- orthorhombic NbAgCs<sub>2</sub>S<sub>4</sub> in Fddd, No. 70, phosphorus interstitial (P<sub>i</sub>): ML-r2SCAN+rVV10 with HSE06 band edges (remark: further charges may be stable) (0/+1) defect level above the top of the valence band 1.18 eV